* junction between AlAs and Ga0.4375In0.5625P, pseudomorphic on AlAs(001): ML-HSE06 + spin-orbit coupling (remark: this method failed a lab check) conduction band lineup (second layer measured from the first layer) -0.04 eV
* K3Ho(PO4)2 [P21/m], (001) surface, from the bulk band edges: ML-HSE (remark: 4f levels left out) ionization energy 5.80 eV
* Sn3(PO4)F3 [P1]: ML-r²SCAN low-frequency dielectric constant 15.5
* Cmc21 Si2N2O(110) on P63/mmc GaSe(0001): ML-r²SCAN+rVV10 with HSE06 band edges valence band lineup (film measured from the substrate) -1.32 eV
* Nb12Co3N13 [P63/mcm]: ML-r²SCAN predicted band gap Eg 0.00 eV
* film of rock-salt NaI(100) on rhombohedral BaTiO3(11-20): ML-r²SCAN+rVV10 (remark: this method failed a lab check) ideal work of separation (W_sep) 0.52 J/m^2
* NaPdPSe4 [I4/mcm], at 300 K: ML-r²SCAN phonon thermal conductivity of the isotopically pure crystal 0.98 W/(m K)
* fcc Mg, Ga at infinite dilution: ML-r²SCAN E_sol relative to the pure solute element -0.29 eV